ML estimates for known or invented materials (not calculations):

LaTb3Cu12Te3S9(110) surface (I4mm, tetragonal) (from the bulk band edges) was studied in ML-HSE06 (remark: 4f levels left out), where its ionisation energy equals 5.07 eV.
Within ML-r²SCAN, BaBi6S4(PS4)4(100) surface (P-1, triclinic) (from the bulk band edges) is found to have an ionisation energy of 6.02 eV.
Cu2HgSiS4(110) surface (I-42m, tetragonal) (from the bulk band edges) was studied in ML-HSE06, where its ionisation energy equals 6.16 eV.
Within ML-r²SCAN, Cs6Ge2PtF18(01-12) surface (R3, rhombohedral) (from the bulk band edges) is found to have an ionisation energy of 6.42 eV.
SrCd3O8(101) surface (C2/m, monoclinic) (from the bulk band edges) was studied in ML-HSE06, where its ionisation energy equals 5.78 eV.
Within ML-HSE06, the (310) surface of Cu2GeS3 (copper germanium sulphide) (Cmc2_1, orthorhombic) (from the bulk band edges) is found to have an ionisation energy of 5.74 eV.
Ba3SrRu2Se9(110) surface (C2/c, monoclinic) (from the bulk band edges) was studied in ML-HSE06, where its ionisation energy equals 4.46 eV.
The (210) surface of LiMnO4 (lithium permanganate) (Pnma, orthorhombic) (from the bulk band edges) was studied in ML-HSE06, where its ionisation energy equals 9.39 eV.
LiAlCu6GeS7(101) surface (P222, orthorhombic) (from the bulk band edges) was studied in ML-HSE06, where its ionisation energy equals 5.69 eV.
Within ML-HSE06, NaPuSeS(10-14) surface (R3m, rhombohedral) (from the bulk band edges) is found to have an ionisation energy of 4.86 eV.
Within ML-r²SCAN, Sr3Al3Sn19Bi3O49(010) surface (Cm, monoclinic) (from the bulk band edges) is found to have an ionisation energy of 5.75 eV.
LiTa3O8(10-1) surface (P2_1/c, monoclinic) (from the bulk band edges) was studied in ML-r²SCAN, where its ionisation energy equals 9.09 eV.
Within ML-r²SCAN, the (110) surface of sinhalite (MgAlBO4) (from the bulk band edges) is found to have an ionisation energy of 7.86 eV.
The (10-10) surface of Ba2CuO2Cl (R-3m) (from the bulk band edges) was studied in ML-r²SCAN, where its ionisation energy equals 3.73 eV.
Within ML-r²SCAN, the (11-1) surface of Al2O2(O2) (C2/m) (from the bulk band edges) is found to have an ionisation energy of 7.58 eV.
Si(SO3)2(010) surface (P2_1/c, monoclinic) (from the bulk band edges) was studied in ML-HSE06, where its ionisation energy equals 10.54 eV.